Surrogate-model predictions

SrSnO<sub>3</sub>(010)/Sr<sub>3</sub>Ti<sub>2</sub>O<sub>7</sub>(001) by estimated r²SCAN+rVV10 -> separation work 2.76 J/m²
AlInAs<sub>2</sub>(001) [zincblende (100)]/MgSiAs<sub>2</sub>(001) by estimated r²SCAN+rVV10 -> separation work 1.32 J/m²